Approximate values: calculated results with some random noise added.

Method: approximate r2SCAN; property: unrelaxed work of separation; structure: a PbPt/a-HfSiO₄ stack (remark: a learned potential made the glass); value: about 0.8 J/m².
The approximate r2SCAN value of the unrelaxed work of separation for a crystalline Zr₃MoN₄/a-Al₂O₃ stack, with 4.5 O/nm² at the interface (remark: a learned potential made the glass) is 4.44 J/m².
In this work, the unrelaxed work of separation for a GaLu/a-ZrO₂ stack (remark: a learned potential made the glass) at the approximate r2SCAN level is 3.33 J/m².
In the approximate r2SCAN description of a crystalline Ta₃HfC₄/a-Al₂O₃ stack, with 2 O/nm² at the interface (remark: a learned potential made the glass), the unrelaxed work of separation is 3.19 J/m².
The approximate r²SCAN+rVV10 unrelaxed work of separation for the niobium(110)/1L tin disulfide junction (remark: the sheet didn't stay whole) is about 8.18 J/m².
For a system consisting of a crystalline HfAlC₂/a-ZrO₂ stack, with 7 O/nm² at the interface (remark: a learned potential made the glass), the approximate r2SCAN unrelaxed work of separation is 3.28 J/m².
The table lists the approximate r²SCAN+rVV10 unrelaxed work of separation for the cadmium(101̄0)/1L tungsten diselenide junction as about 0.1 J/m².
The approximate r²SCAN+rVV10 prediction for the unrelaxed work of separation of the titanium(101̄1)/1L tin disulfide junction (remark: the sheet didn't stay whole) is about 10.36 J/m².
